Estimated by a model fitted to DFT

ML-estimated r2SCAN+rVV10 gives platinum(111)/tetragonal zirconia-structured hafnium oxide (001) (remark: this method failed a lab check: a work of adhesion's change between two substrates) a work of separation of 1.27 J/m². ML-estimated r2SCAN+rVV10 gives platinum(001)/TiAl-terminated Ti3AlN(001) (remark: this method has passed no lab check, and failed one on pairs that react) a work of separation of 5.35 J/m². ML-estimated r2SCAN+rVV10 predicts that Pm-3m FeRh(110) on P63mc CdS(10-10) (remark: this method failed a lab check: work of separation) has a work of separation of 1.39 J/m². ML-estimated r2SCAN+rVV10 gives Fm-3m Co2MnSi(110) on Pnma SrNbO3(010) a work of separation of 2.37 J/m². ML-estimated r2SCAN+rVV10 gives P63/mmc ScAl3C3(0001) covered by P42/mnm titanium dioxide (110) a work of separation of 2.11 J/m². ML-estimated r2SCAN+rVV10 gives P42/mnm ZnF2(100) on I41/amd HfSiO4(110) a work of separation of 2.06 J/m². ML-estimated r2SCAN+rVV10 gives Pnnm calcium bromide (010) covered by P4/mbm Nb3B2(110) (remark: this method failed a lab check: work of separation) a work of separation of 0.98 J/m². ML-estimated r2SCAN+rVV10 predicts that P42/mnm manganese dioxide (101) covered by P63/mmc Ti2AlC(0001) (remark: this method failed a lab check: work of separation) has a work of separation of 6.13 J/m². ML-estimated r2SCAN+rVV10 gives P4/mmm TaRu(111) covered by P63/mmc PtSb(10-11) a work of separation of 3.57 J/m². ML-estimated r2SCAN+rVV10 gives I41/amd YSi2(103) on Fm-3m CoSi2(110) a work of separation of 2.27 J/m². ML-estimated r2SCAN+rVV10 gives P212121 GeF2(101) on R-3m KLaTe2(10-14) a work of separation of 0.53 J/m². ML-estimated r2SCAN+rVV10 gives I-4 Ni3P(110) on Pm-3n Cr3Si(100) a work of separation of 3.76 J/m².